Surrogate-model predictions

1. 4H-SiC, interstitial cobalt atom complexed with an arsenic substitutional on silicon: estimated HSE06 (remark: shallow levels aren't counted) E$_{CBM}$ - E(+/2+) 1.28 eV
2. c-In$_2$O$_3$, interstitial sodium atom complexed with a molybdenum substitutional on indium: ML-HSE06 (remark: shallow levels aren't counted) E$_{CBM}$ - E(2+/3+) 0.62 eV